{"compound": "MnPt₂Se₆ (manganese platinum selenide)", "space_group": "C2/m", "system": "neutral missing Se atom, Se-rich", "method": "ML-r²SCAN+rVV10", "formation energy [eV]": 1.7}
{"compound": "Cr3ReC4", "space_group": "P-6m2", "system": "neutral C vacancy, C-rich", "method": "ML-r2SCAN", "formation energy [eV]": 1.5}